Neither calculated nor measured, every value below is a machine-learned model's estimate of what the named method would find. Some random noise has been added.

The total binding energy (neutral cluster relative to all its separate neutral parts, positive if bound) obtained with ML-HSE06 for a monovacancy with one Be and two N substituted in its first shell in Si (Fd-3m) is 6.3 eV.
Estimated binding energy for one Ru atom in place of a host Ge atom directly beside N on a host lattice site in germanium (remark: all defects neutral) (ML-HSE06): 1.5 eV.
ML-HSE06 puts the vacancy-dopant cluster binding energy (amount by which the neutral cluster lies below all its isolated neutral parts) for a cluster of three Al and one P substituted next to a vacancy in silicon at 4.8 eV.
In the ML-HSE06 description of a monovacancy with one Se substituted in its first shell in germanium after capturing B at an interstitial site, the sequential binding energy (energy with which the preformed neutral cluster holds one further neutral interstitial) is 4.4 eV.
We consider a defect pair in SiGe with the Pd_Si substitutional defect next to Ta on the Si sublattice (remark: all defects neutral), for which the ML-HSE06 defect-pair binding energy is about 1.6 eV.
In the case of Pt on a host lattice site next to the Ca-on-Si substitution in silicon (remark: all defects neutral), the binding energy from ML-HSE06 is 1.5 eV.
In the ML-HSE06 description of the 1NN complex of the Au-on-Si substitution with the F interstitial in Si (Fd-3m), the defect binding energy (pair and separate parts all uncharged, positive means bound) is 1.2 eV.
Based on ML-HSE06, the association energy (energy released on pairing, with all species neutral) for SiGe (F-43m) containing the Fe_i defect and a single Be atom replacing Si as nearest neighbours is estimated at 2.2 eV.
Applied to the complex formed when interstitial vanadium joins a vacancy whose nearest neighbours include one B in Si (Fd-3m), ML-HSE06 gives the capture energy (drop in energy on adding one neutral interstitial to the neutral cluster) as 3.7 eV.
Applied to a cluster of two Bi substituted next to a vacancy in Si after capturing an extra Au atom between lattice sites (remark: all defects neutral), ML-HSE06 gives the incremental interstitial binding energy as 3.4 eV.
Property: trap binding energy (last interstitial only, all species neutral, positive if trapped); system: a complex of one vacancy and two Se on adjoining lattice sites in germanium with one Mo atom in an interstitial position attached; ML-HSE06 value: 2.02 eV.
Estimated sequential binding energy (energy with which the preformed neutral cluster holds one further neutral interstitial) for Ge (Fd-3m) containing an interstitial C atom attached to a cluster of three Se substituted next to a vacancy (ML-HSE06): 1.3 eV.
The value we adopt for the ML-HSE06 binding energy (energy released when two neutral defects form a neutral pair) of a pair of adjacent defects in Ge (Fd-3m) comprising one In atom in place of a host Ge atom and H at a site normally held by Ge is 1.0 eV.
For the attachment energy (one extra neutral interstitial joining a neutral cluster, positive if bound) for an extra O atom between lattice sites attached to a cluster of two As substituted next to a vacancy in Ge, the ML-HSE06 value is 1.7 eV.
